# ML estimates for known or invented materials

With ML-r2SCAN+rVV10, we obtain for orthorhombic Sr3SbP in No. 59 an effective mass of electrons of 0.42 m_e.
Calculations on orthorhombic SiPN3 in No. 31 with ML-r²SCAN yield an effective mass of electrons of 0.75 m_e.
Calculations on ZnMg2N2 in P-3m1 with ML-HSE06 with spin-orbit coupling where it matters, over all directions yield an effective mass of electrons of 0.227 m_e.
With ML-r2SCAN+rVV10, we obtain for NaBi2US6 in R3 an effective mass of electrons of 9.0 m_e.